Fm-3m VN(100) on I4/mcm Mo2B(211) by ML-r2SCAN+rVV10 (remark: this method failed a lab check) -> work per unit area to separate the interface into two free surfaces 3.00 J/m²
Ccce AuSn4 (010) covered by R-3m RbErO2 (10-14) by ML-r2SCAN+rVV10 (remark: this method failed a lab check) -> work per unit area to separate the interface into two free surfaces 0.67 J/m²
Pnma PbBr2 (100) covered by P-3m1 CaO2H2 (0001) by ML-r2SCAN+rVV10 (remark: this method failed a lab check) -> work per unit area to separate the interface into two free surfaces 0.13 J/m²
Fm-3m Cu (111) covered by Pm-3m TbZn (110) by ML-r2SCAN+rVV10 (remark: this method failed a lab check) -> work per unit area to separate the interface into two free surfaces 2.94 J/m²
P42/mmc PtS (110) covered by Fm-3m Co2FeAl (110) by ML-r2SCAN+rVV10 (remark: this method failed a lab check) -> work per unit area to separate the interface into two free surfaces 2.60 J/m²
Cmcm Ta3N5(110) on P21 HfZrO4(102) [ferroelectric hafnia (210)] by ML-r2SCAN+rVV10 (remark: this method failed a lab check) -> work per unit area to separate the interface into two free surfaces 2.00 J/m²
P4/mmm PdHg (101) covered by Fm-3m Al (111), fit 2 by ML-r2SCAN+rVV10 (remark: this method failed a lab check) -> work per unit area to separate the interface into two free surfaces 2.40 J/m²
P213 FeSi (100) covered by Pm-3m HoRh (110) by ML-r2SCAN+rVV10 (remark: this method failed a lab check) -> work per unit area to separate the interface into two free surfaces 3.42 J/m²
P63/mmc InGaO3 (10-12) covered by Fm-3m AcH2 (110) by ML-r2SCAN+rVV10 (remark: this method failed a lab check) -> work per unit area to separate the interface into two free surfaces 2.41 J/m²
P3121 AlPO4 (10-10) covered by R-3m RbTmS2 (10-14), fit 2 by ML-r2SCAN+rVV10 (remark: this method failed a lab check) -> work per unit area to separate the interface into two free surfaces 0.62 J/m²
Pnma LaLuO3 (001) covered by Immm V3B4 (001) by ML-r2SCAN+rVV10 (remark: this method failed a lab check) -> work per unit area to separate the interface into two free surfaces 2.38 J/m²
Immm Li2PdO2(001) on Fm-3m CsH(100), fit 2 by ML-r2SCAN+rVV10 (remark: this method failed a lab check) -> work per unit area to separate the interface into two free surfaces 0.57 J/m²
I4/mcm CsN3 (100) covered by Fm-3m Pd (111) by ML-r2SCAN+rVV10 (remark: this method failed a lab check) -> work per unit area to separate the interface into two free surfaces 0.67 J/m²
Fm-3m NaF (100) covered by Fm-3m DyH2 (111) by ML-r2SCAN+rVV10 (remark: this method failed a lab check) -> work per unit area to separate the interface into two free surfaces 0.36 J/m²
P4/mmm MnIr (110) covered by Pm-3m ScAl3 (111), fit 3 by ML-r2SCAN+rVV10 (remark: this method failed a lab check) -> work per unit area to separate the interface into two free surfaces 4.41 J/m²
P63mc ZnO (11-20) covered by R-3m PdCoO2 (0001) by ML-r2SCAN+rVV10 (remark: this method failed a lab check) -> work per unit area to separate the interface into two free surfaces 2.59 J/m²
P-3m1 HfS2 (0001) covered by P-3m1 SrMg2N2 (0001) by ML-r2SCAN+rVV10 (remark: this method failed a lab check) -> work per unit area to separate the interface into two free surfaces 0.67 J/m²
Fm-3m PbS (110) covered by P63/mmc K3Sb (10-10) by ML-r2SCAN+rVV10 (remark: this method failed a lab check) -> work per unit area to separate the interface into two free surfaces 0.55 J/m²
Fm-3m SrO (100) covered by P63mc ZnO (0001)A by ML-r2SCAN+rVV10 (remark: this method failed a lab check) -> work per unit area to separate the interface into two free surfaces 1.54 J/m²
R-3m LaCuO2 (01-12) covered by I41/a BaWO4 (001) by ML-r2SCAN+rVV10 (remark: this method failed a lab check) -> work per unit area to separate the interface into two free surfaces 0.86 J/m²
Fm-3m MnS (100) covered by Fm-3m CeO2 (111) by ML-r2SCAN+rVV10 (remark: this method failed a lab check) -> work per unit area to separate the interface into two free surfaces 1.24 J/m²
P21/m HfTe3(001) on Fm-3m CaF2(111) by ML-r2SCAN+rVV10 (remark: this method failed a lab check) -> work per unit area to separate the interface into two free surfaces 0.26 J/m²
I4/mmm Ca4Sb2O (001) covered by P63/mmc MgMoN2 (0001) by ML-r2SCAN+rVV10 (remark: this method failed a lab check) -> work per unit area to separate the interface into two free surfaces 1.55 J/m²
P43212 ZnP2 (001) covered by P63mc GaN (11-20) by ML-r2SCAN+rVV10 (remark: this method failed a lab check) -> work per unit area to separate the interface into two free surfaces 1.18 J/m²